# Values estimated by a neural network for known or invented materials

ML-r2SCAN gives an amorphous SiO2/HfO2 stack with an oxide layer whose cations are 75% polonium and 25% boron (remark: a learned potential made the glass; this method failed a lab check; the HfO2 is largely crystalline) a ΔVt of -0.895 V.
ML-r2SCAN gives an amorphous SiO2/HfO2 stack with an oxide layer whose cations are 75% beryllium and 25% vanadium (remark: a learned potential made the glass; this method failed a lab check; the HfO2 is largely crystalline) a ΔVt of 0.089 V.
ML-r2SCAN predicts that amorphous SiO2/HfO2 with an oxide layer of 75% W and 25% Ti (remark: a learned potential made the glass; this method failed a lab check; the HfO2 is largely crystalline) has a ΔVt of -0.191 V.
ML-r2SCAN predicts that an amorphous SiO2/HfO2 stack with an oxide layer whose cations are 75% cerium and 25% carbon (remark: a learned potential made the glass; this method failed a lab check; the HfO2 is largely crystalline) has a ΔVt of -0.554 V.
ML-r2SCAN gives an amorphous SiO2/HfO2 stack with an oxide layer whose cations are 75% cesium and 25% phosphorus (remark: a learned potential made the glass; this method failed a lab check; the HfO2 is largely crystalline) a ΔVt of -1.812 V.
ML-r2SCAN predicts that an amorphous SiO2/HfO2 stack with an oxide layer whose cations are 50% niobium and 50% ytterbium (remark: a learned potential made the glass; this method failed a lab check; the HfO2 is largely crystalline) has a ΔVt of -0.084 V.
ML-r2SCAN predicts that an amorphous SiO2/HfO2 stack with an oxide layer whose cations are 75% tantalum and 25% praseodymium (remark: a learned potential made the glass; this method failed a lab check; the HfO2 is largely crystalline) has a ΔVt of -0.241 V.
ML-r2SCAN predicts that amorphous SiO2/HfO2 with an oxide layer of 75% Nb and 25% Eu (remark: a learned potential made the glass; this method failed a lab check; the HfO2 is largely crystalline) has a ΔVt of -0.209 V.
ML-r2SCAN predicts that an amorphous SiO2/HfO2 stack with an oxide layer whose cations are 75% polonium and 25% mercury (remark: a learned potential made the glass; this method failed a lab check; the HfO2 is largely crystalline) has a ΔVt of -0.822 V.
ML-r2SCAN gives NbO_x-inserted amorphous SiO2/HfO2 (remark: a learned potential made the glass; this method failed a lab check; the HfO2 is largely crystalline) a ΔVt of -0.238 V.
ML-r2SCAN gives amorphous SiO2/HfO2 with an oxide layer of 50% Ga and 50% V (remark: a learned potential made the glass; this method failed a lab check; the HfO2 is largely crystalline) a ΔVt of -0.018 V.
ML-r2SCAN predicts that an amorphous SiO2/HfO2 stack with an oxide layer whose cations are 75% technetium and 25% uranium (remark: a learned potential made the glass; this method failed a lab check; the HfO2 is largely crystalline) has a ΔVt of -0.212 V.
ML-r2SCAN predicts that an amorphous SiO2/HfO2 stack with an oxide layer whose cations are 50% calcium and 50% thallium (remark: a learned potential made the glass; this method failed a lab check; the HfO2 is largely crystalline) has a ΔVt of -1.025 V.
ML-r2SCAN predicts that an amorphous SiO2/HfO2 stack with an oxide layer whose cations are 75% vanadium and 25% phosphorus (remark: a learned potential made the glass; this method failed a lab check; the HfO2 is largely crystalline) has a ΔVt of -0.303 V.
ML-r2SCAN gives PaO_x-inserted amorphous SiO2/HfO2 (remark: a learned potential made the glass; this method failed a lab check; the HfO2 is largely crystalline) a ΔVt of -0.213 V.
ML-r2SCAN predicts that (Ac,Ce)O_x-inserted amorphous SiO2/HfO2 at a cation dose of 3.6×10¹⁴ cm⁻² (50% Ac, 50% Ce) (remark: a learned potential made the glass; this method failed a lab check; the HfO2 is largely crystalline) has a ΔVt of -0.540 V.
ML-r2SCAN gives an amorphous SiO2/HfO2 stack with an oxide layer whose cations are 75% thallium and 25% yttrium (remark: a learned potential made the glass; this method failed a lab check; the HfO2 is largely crystalline) a ΔVt of -1.024 V.
ML-r2SCAN predicts that amorphous SiO2/HfO2 with an oxide layer of 75% Ce and 25% Zr (remark: a learned potential made the glass; this method failed a lab check; the HfO2 is largely crystalline) has a ΔVt of -0.440 V.
ML-r2SCAN gives an amorphous SiO2/HfO2 stack with an oxide layer whose cations are 50% palladium and 50% lanthanum (remark: a learned potential made the glass; this method failed a lab check; the HfO2 is largely crystalline) a ΔVt of -0.605 V.
ML-r2SCAN predicts that an amorphous SiO2/HfO2 stack with an oxide layer whose cations are 75% scandium and 25% lutetium (remark: a learned potential made the glass; this method failed a lab check; the HfO2 is largely crystalline) has a ΔVt of -0.145 V.
ML-r2SCAN predicts that an amorphous SiO2/HfO2 stack with an oxide layer whose cations are 50% magnesium and 50% tungsten (remark: a learned potential made the glass; this method failed a lab check; the HfO2 is largely crystalline) has a ΔVt of -0.200 V.
ML-r2SCAN predicts that a-SiO2/AgO_x/a-HfO2 (10.9×10¹⁴ Ag atoms/cm² in the interlayer) (remark: a learned potential made the glass; this method failed a lab check; the HfO2 is largely crystalline) has a ΔVt of -0.945 V.
ML-r2SCAN gives an amorphous SiO2/HfO2 stack with an oxide layer whose cations are 75% lanthanum and 25% carbon (remark: a learned potential made the glass; this method failed a lab check; the HfO2 is largely crystalline) a ΔVt of -0.615 V.
ML-r2SCAN predicts that an amorphous SiO2/HfO2 stack with an oxide layer whose cations are 50% phosphorus and 50% ytterbium (remark: a learned potential made the glass; this method failed a lab check; the HfO2 is largely crystalline) has a ΔVt of -0.230 V.
ML-r2SCAN gives an amorphous SiO2/HfO2 stack with an oxide layer whose cations are 75% protactinium and 25% rubidium (remark: a learned potential made the glass; this method failed a lab check; the HfO2 is largely crystalline) a ΔVt of -0.600 V.
ML-r2SCAN predicts that amorphous SiO2/HfO2 with an oxide layer of 75% Dy and 25% Lu (remark: a learned potential made the glass; this method failed a lab check; the HfO2 is largely crystalline) has a ΔVt of -0.346 V.
ML-r2SCAN gives an amorphous SiO2/HfO2 stack with an oxide layer whose cations are 75% praseodymium and 25% silver (remark: a learned potential made the glass; this method failed a lab check; the HfO2 is largely crystalline) a ΔVt of -0.795 V.
ML-r2SCAN gives an amorphous SiO2/HfO2 stack with an oxide layer whose cations are 75% tungsten and 25% bismuth (remark: a learned potential made the glass; this method failed a lab check; the HfO2 is largely crystalline) a ΔVt of -0.396 V.
ML-r2SCAN gives an amorphous SiO2/HfO2 stack with an oxide layer whose cations are 75% thallium and 25% phosphorus (remark: a learned potential made the glass; this method failed a lab check; the HfO2 is largely crystalline) a ΔVt of -1.099 V.
ML-r2SCAN predicts that an amorphous SiO2/HfO2 stack with an oxide layer whose cations are 75% scandium and 25% cerium (remark: a learned potential made the glass; this method failed a lab check; the HfO2 is largely crystalline) has a ΔVt of -0.304 V.
ML-r2SCAN predicts that amorphous SiO2/HfO2 with an oxide layer of 75% Na and 25% P (remark: a learned potential made the glass; this method failed a lab check; the HfO2 is largely crystalline) has a ΔVt of -1.279 V.
ML-r2SCAN predicts that amorphous SiO2/HfO2 with an oxide layer of Th, at 3.6×10¹⁴ cations/cm² (remark: a learned potential made the glass; this method failed a lab check; the HfO2 is largely crystalline) has a ΔVt of -0.413 V.